# Machine-learning estimates for possibly hypothetical materials

V4Se5 (P63/mmc), (0001) surface by ML-PBEsol -> work function 4.26 eV
Heusler MgNi₂Sn(110) slab by ML-r2SCAN -> work function 4.23 eV
BaAgInSn₂(116) slab (No. 119) by ML-r²SCAN+rVV10 -> surface energy 0.63 J/m2
scheelite calcium tungstate by ML-r²SCAN0 -> static permittivity 9.8
ScGa–silicon(111) interface by ML-r2SCAN -> interface energy 0.19 J/m²
MgHgSi₂As₄ (No. 82), Hᵢ center by an ML model of the study of a defect (r²SCAN, against HSE06's band edges) (remark: further charges may be stable) -> defect's formation energy in mid-gap, under the growth that favours it 1.46 eV
Ce2ThZrO8 (Pmn21) by ML-r2SCAN -> hole mass 2.00 m_e
Ba₃GeO₅(411) slab (No. 140) by an ML model of the study of adsorption in HSE06 (starting from r²SCAN's structures) -> adsorption energy of NH3 by HSE06 -0.94 eV
La₂CeTh₄O₁₃ (No. 1), Ce_Th center by ML-HSE06 (remark: further charges may be stable) -> transition level above valence band (+1/0) 0.62 eV
Sr2TaRu2 (I4/mmm) by ML-r2SCAN -> bulk modulus 45.1 GPa
silicon/AlAs₀.₈₁₂₅P₀.₁₈₇₅ heterojunction, pseudomorphic on GaAs(001) by ML-HSE06 + spin-orbit coupling (remark: this method failed a lab check) -> hole barrier from the first layer into the second 0.50 eV
crystalline Ti₃Ta on top of zirconia, with 4.5 O/nm² at the interface by ML-r2SCAN (remark: a learned potential made the glass; this method failed a lab check) -> effective work function 3.61 eV